Approximate values from a learned model for known or invented materials:

ML-r²SCAN run on orthorhombic HfMo4Ti3 (space group Immm, no. 71) finished: imaginary relative permittivity (2nk) at 633 nm = 23
ML-r²SCAN run on rhombohedral Co8MgY3 (space group R3m, no. 160) finished: imaginary relative permittivity (2nk) at 633 nm = 22
ML-r²SCAN run on tetragonal CdGa2Sc5 (space group I4/mcm, no. 140) finished: imaginary relative permittivity (2nk) at 633 nm = 11
ML-r²SCAN run on rhombohedral Au15Ba2Co2 (space group R-3m, no. 166) finished: imaginary relative permittivity (2nk) at 633 nm = 16